{"compound": "BaEr4MgCdS9", "space_group": "Immm, no. 71", "method": "ML-r2SCAN", "valence-band hole effective mass [m₀]": 0.95}
{"compound": "amorphous (PbO)0.6(ZrO2)0.4", "method": "ML-r2SCAN+rVV10", "remark": "a learned potential made the glass", "ΔE_form [eV/atom]": -2.39}
{"compound": "Sb2AgSe4 (2L)", "method": "ML-r2SCAN+rVV10", "remark": "this method failed a lab check", "separation work [J/m^2]": 0.379}
{"compound": "Ba3Zn2O5", "space_group": "R3", "method": "ML-HSE06", "optical permittivity ε_opt": 3.67}
{"compound": "Mn2RhS4", "space_group": "P-1, no. 2", "method": "ML-HSE06", "estimated band-gap energy [eV]": 0.60}
{"compound": "film of Bi on AlN(000-1)", "method": "ML-r2SCAN", "interface energy E_int [J/m^2]": 2.04}
{"compound": "monolayer SnS2 on Pb(111)", "method": "ML-r2SCAN+rVV10", "unrelaxed W_sep [J/m^2]": 0.50}
{"compound": "Ru(0001)/Mo2C(101) interface", "method": "ML-r2SCAN+rVV10", "remark": "this method failed a lab check", "work of interfacial separation per unit area [J/m^2]": 4.55}